compound  symmetry  case  theory  remark  result
CaSc2S4  Pnma  substitutional Cr impurity at the Sc site (Cr_Sc)  ML-r2SCAN with HSE06 band edges  further charges may be stable  (0/+1) thermodynamic transition level above the valence band edge 0.36 eV
Mg2(Te2O5)(TeO3)  R-3c  substitutional N impurity at the O site (N_O)  ML-r2SCAN with HSE06 band edges  further charges may be stable  (-1/0) thermodynamic transition level above the valence band edge 1.61 eV